Machine-learning estimates, not calculations

Compound, Space group, System, Functional, Result
monoclinic hafnium dioxide, -, defect pair of a lithium-for-hafnium substitution and the oxygen self-interstitial, estimated HSE, binding energy (positive if they attract) (Li_Hf(0) + O_i(+1) → Li_Hf–O_i(+1)) 1.94 eV
zinc-blende AlAs, F-43m, S on As's site next to interstitial Mn, ML-estimated HSE, binding energy (positive if they attract) (S_As(+1) + Mn_i(0) + e⁻ → S_As–Mn_i(0)) 0.42 eV
wurtzite zinc(II) oxide, P63mc, defect pair of a chlorine-for-oxygen substitution and a zirconium-for-zinc substitution, estimated HSE, binding energy (positive if they attract) (between neutral defects) -1.27 eV
antiferrodistortive strontium titanium oxide, -, defect pair of a zirconium-for-strontium substitution and the lithium interstitial, ML-estimated HSE, binding energy (positive if they attract) (Zr_Sr(+1) + Li_i(+1) → Zr_Sr–Li_i(+2)) 0.06 eV
4H-carborundum, P63mc, defect pair of a germanium-for-silicon substitution and a rhenium-for-silicon substitution, estimated HSE, binding energy (positive if they attract) (Ge_Si(0) + Re_Si(+1) → Ge_Si–Re_Si(+1)) -0.02 eV
zinc blende gallium(III) arsenide, F-43m, defect pair of the chlorine interstitial and the lithium interstitial, ML-estimated HSE, binding energy (positive if they attract) (Cl_i(+1) + Li_i(+1) → Cl_i–Li_i(+2)) 0.01 eV
diamond cubic Si, Fd-3m, C on Si's site next to P on Si's site, ML-predicted HSE, binding energy (positive if they attract) (C_Si(0) + P_Si(+1) + e⁻ → C_Si–P_Si(0)) -0.09 eV
2H-aluminium nitride, -, defect pair of an iron-for-aluminum substitution and a zinc-for-aluminum substitution, ML-HSE, binding energy (positive if they attract) (between neutral defects) 0.34 eV
calcium difluoride (CaF2), Fm-3m, defect pair of the chlorine interstitial and the chlorine interstitial, ML-predicted HSE, binding energy (positive if they attract) (Cl_i(-1) + Cl_i(-1) → Cl_i–Cl_i(-2)) 0.13 eV
alpha-quartz silicon dioxide, P3221, defect pair of a lithium-for-silicon substitution and a scandium-for-silicon substitution, surrogate HSE, binding energy (positive if they attract) (Li_Si(+1) + Sc_Si(-1) → Li_Si–Sc_Si(0)) 2.64 eV
wurtzite beryllia, P63mc, defect pair of a sodium-for-beryllium substitution and an antimony-for-beryllium substitution, ML-estimated HSE, binding energy (positive if they attract) (Na_Be(-1) + Sb_Be(-1) → Na_Be–Sb_Be(-2)) -0.13 eV
rutile germanium oxide, -, defect pair of a gallium-for-germanium substitution and a phosphorus-for-oxygen substitution, ML-estimated HSE, binding energy (positive if they attract) (Fermi level at mid-gap) 0.08 eV
corundum (aluminium oxide), -, defect pair of a phosphorus-for-aluminum substitution and a zirconium-for-aluminum substitution, ML-predicted HSE, binding energy (positive if they attract) (P_Al(+2) + Zr_Al(+1) → P_Al–Zr_Al(+3)) -0.55 eV
CuAu-I ordered InGaAs2, P-4m2, "Sc on In's site next to Si on Ga's site, an ordered alloy", surrogate HSE, binding energy (positive if they attract) (Fermi level at mid-gap) -0.02 eV
ordered Hf0.5Zr0.5O2, Pc, "defect pair of a germanium-for-zirconium substitution and a tungsten-for-hafnium substitution, ordered arrangement of the alloy atoms", ML-estimated HSE, binding energy (positive if they attract) (Ge_Zr(0) + W_Hf(+2) → Ge_Zr–W_Hf(+2)) 0.45 eV
zinc blende boron monoarsenide, -, defect pair of a beryllium-for-boron substitution and a rhenium-for-boron substitution, ML-HSE, binding energy (positive if they attract) (Be_B(-1) + Re_B(+2) → Be_B–Re_B(+1)) 0.95 eV
wurtzite gallium(III) nitride, P63mc, defect pair of a tungsten-for-gallium substitution and an yttrium-for-gallium substitution, surrogate HSE, binding energy (positive if they attract) (W_Ga(+2) + Y_Ga(0) → W_Ga–Y_Ga(+2)) 0.17 eV
bixbyite indium sesquioxide, Ia-3, defect pair of a chlorine-for-oxygen substitution and a lanthanum-for-indium substitution, surrogate HSE, binding energy (positive if they attract) (Fermi level at the host's own trapped hole's level) -0.26 eV
beta-gallia, C2/m, defect pair of a molybdenum-for-gallium substitution and a gallium vacancy, ML-HSE, binding energy (positive if they attract) (Mo_Ga(+2) + v_Ga(-2) → Mo_Ga–v_Ga(0)) 2.97 eV
c-boron nitride, -, defect pair of a fluorine-for-nitrogen substitution and the carbon interstitial, estimated HSE, binding energy (positive if they attract) (F_N(+2) + C_i(0) → F_N–C_i(+2)) 1.87 eV
zircon-type hafnium orthosilicate, -, defect pair of a barium-for-silicon substitution and an antimony-for-hafnium substitution, surrogate HSE, binding energy (positive if they attract) (Ba_Si(+2) + Sb_Hf(+1) → Ba_Si–Sb_Hf(+3)) -0.09 eV
monoclinic zirconium oxide, -, defect pair of the fluorine interstitial and the lithium interstitial, ML-estimated HSE, binding energy (positive if they attract) (F_i(-1) + Li_i(+1) → F_i–Li_i(0)) 0.65 eV
zinc blende indium(III) phosphide, F-43m, defect pair of a silver-for-indium substitution and a zinc-for-indium substitution, ML-estimated HSE, binding energy (positive if they attract) (between neutral defects) 0.29 eV
Si2N2O, Cmc21, Fe on Si's site next to Sb on Si's site, estimated HSE, binding energy (positive if they attract) (Fe_Si(-1) + Sb_Si(-1) → Fe_Si–Sb_Si(-2)) -0.2 eV
diamond-cubic germanium, -, defect pair of the copper interstitial and the oxygen interstitial, ML-HSE, binding energy (positive if they attract) (Cu_i(+1) + O_i(0) → Cu_i–O_i(+1)) 0.25 eV